Values estimated by a neural network for known or invented materials (not calculations):

amorphous Sn60Sb32W8 oxide by ML-r2SCAN+rVV10 (remark: a learned potential made the glass) → modulus of elasticity 106 GPa
orthorhombic Ta$_{4}$Fe$_{2}$Si$_{3}$ in Pna2$_{1}$ by ML-r2SCAN → orientation-averaged linear expansion coefficient α(300 K) 6.8 ×10⁻⁶ K⁻¹